Surrogate-model predictions

| compound | symmetry | system | theory | remark | result |
|---|---|---|---|---|---|
| α-quartz SiO2 | - | Te on the O sublattice and a single Na interstitial side by side | ML-estimated HSE06 | - | binding energy (positive if they attract) (Te_O(0) + Na_i(-1) → Te_O–Na_i(-1)) 1.72 eV |
| diamond | - | La on the C site next to a Mg_C substitution | ML-HSE06 | shallow levels aren't counted | transition level for +2/+1 relative to the VBM 0.43 eV |
| germanium | - | nearest-neighbour configuration of the Pd_Ge substitutional defect and Si on the Ge sublattice | surrogate HSE06 | shallow levels aren't counted | 0/-1 level, VBM-referenced 0.44 eV |
| HfSiO4 | I41/amd | Nb replacing a Hf atom next to a Te atom occupying an O site | surrogate HSE06 | - | pair binding energy (Nb_Hf(0) + Te_O(0) → Nb_Hf–Te_O(0)) 0.76 eV |
| monoclinic HfO2 | P21/c | nearest-neighbor pair of a Cu interstitial and W at a Hf site | ML-predicted HSE06 | - | complex binding energy, W_Hf(+1) + Cu_i(+1) → W_Hf–Cu_i(+2) 0.16 eV |
| InGaZnO4 | P2/m | Na_In substitutional defect and substitutional Li on the In site side by side, an ordered alloy | estimated HSE06 | - | binding energy associated with Li_In(0) + Na_In(-1) → Li_In–Na_In(-1) 1.02 eV |
| β-Ga2O3 | C2/m | S on O's site next to interstitial Ni | ML-predicted HSE06 | - | binding energy for S_O(0) + Ni_i(+1) → S_O–Ni_i(+1) 0.11 eV |
| BN | F-43m | H interstitial as a nearest neighbour of Re on the B sublattice | surrogate HSE06 | shallow levels aren't counted | position of the +2/+1 level above the VBM 1.53 eV |
| Al2O3 | C2/m | mobile interstitial Ge carrying total charge +2, θ-phase | ML-r2SCAN | - | energy barrier for diffusion (excluding formation) 0.83 eV |
| CaF2 | - | Sr_Ca–V_Ca pair, q = -2, fluorite-type | surrogate r2SCAN | - | energy barrier for diffusion (excluding formation) 2.59 eV |
| tungstenite (WS2) | P63/mmc | Mn atom at an interstitial site beside Mo at a W site | estimated HSE06 | - | binding energy (positive if they attract) (Fermi level at mid-gap) 0.05 eV |
| 4H-SiC | - | nearest-neighbor pair of Cr at a Si site and substitutional C on the Si sublattice | ML-HSE06 | shallow levels aren't counted | distance of the 0/-1 level below the conduction band 0.91 eV |